Compound; Theory; Remark; Result
ZrCu5 deposited on CdTe (110); ML-r²SCAN; -; interface energy 0.59 J m⁻²
InSiTe3 (2L); ML-r²SCAN+rVV10; this method failed a lab check; work of adhesion 0.260 J m⁻²